Learned estimates of DFT results:

We ran ML-r²SCANh on Li4Pr2BeSiO8 (space group P-42m, no. 111) and found that its static dielectric constant κ is 13.3.
When a-Sn0.5La0.29Ta0.21O1.96 is calculated with an ML model of a learned potential, the mass density ρm is 5.69 g/cm^3.
We ran ML-DFT (PBEsol) on TiNiSb2 (space group P-3m1, no. 164) and found that its E_f is -0.42 eV atom⁻¹.
When NiUF6 (space group Fm-3m, no. 225) is calculated with ML-DFT (r2SCAN), the E_f is -3.32 eV atom⁻¹.